Estimated by a model fitted to DFT

We ran ML-predicted HSE06 on a Zr_Si-As_N pair in β-silicon nitride [P63/m, #176] and found that its binding energy of the complex (neutral pair from neutral constituents, isolated defects minus complex) is -0.04 eV.
When C on O's site next to Sr on Ga's site in β-Ga2O3 [C2/m] is calculated with estimated HSE06 (remark: shallow levels aren't counted), the (0/−1) defect level below the bottom of the conduction band is 0.7 eV.